Machine-learning estimates, not calculations

estimated HSE06 predicts that N at an O site beside N at an O site in HfO2 in Pca21 has an association energy for N_O(0) + N_O(+1) → N_O–N_O(+1) of 2.31 eV.